Surrogate-model predictions

| Formula | Symmetry | System | Theory | Remark | Result |
|---|---|---|---|---|---|
| monoclinic HfO$_{2}$ | P2$_{1}$/c | silicon–sodium complex (Si$_{\mathrm{Hf}}$–Na$_{\mathrm{i}}$) | ML-HSE06 hybrid DFT | - | binding energy (positive if they attract) (Fermi level at the conduction band's bottom) 1 eV |
| beta-Ga$_{2}$O$_{3}$ | C2/m | barium–lanthanum complex (Ba$_{\mathrm{Ga}}$–La$_{\mathrm{Ga}}$) | surrogate HSE06 hybrid DFT | shallow levels aren't counted | transition level above valence band (0/-1) 1.34 eV |
| rutile TiO$_{2}$ | P4$_{2}$/mnm | gallium–nitrogen complex (Ga$_{\mathrm{Ti}}$–N$_{\mathrm{i}}$) | ML-predicted HSE06 hybrid DFT | - | binding energy (positive if they attract) (Ga_Ti(0) + N_i(+4) → Ga_Ti–N_i(+4)) 0.59 eV |
| wurtzite ZnO | P63mc | Ta on Zn's site next to interstitial Zn | ML-estimated HSE06 hybrid DFT | shallow levels aren't counted | transition level above valence band (+2/+1) 2.24 eV |
| monoclinic ZrO$_{2}$ | P2$_{1}$/c | selenium–fluorine complex (Se$_{\mathrm{O}}$–F$_{\mathrm{i}}$) | ML-estimated HSE06 hybrid DFT | shallow levels aren't counted | transition level above valence band (+3/+2) 1.15 eV |
| wurtzite AlN | P63mc | Ga on N's site next to Te on N's site | estimated HSE06 hybrid DFT | - | binding energy (positive if they attract) (Ga_N(+3) + Te_N(+1) → Ga_N–Te_N(+4)) -0.46 eV |
| 4H-SiC | P6$_{3}$mc | nickel–tin complex (Ni$_{\mathrm{Si}}$–Sn$_{\mathrm{C}}$) | ML-estimated HSE06 hybrid DFT | - | binding energy (positive if they attract) (Ni_Si(0) + Sn_C(+2) → Ni_Si–Sn_C(+2)) 1.96 eV |
| MgO | Fm-3m | Al on Mg's site next to Zr on Mg's site | ML-estimated HSE06 hybrid DFT | shallow levels aren't counted | transition level above valence band (+2/+1) 5.09 eV |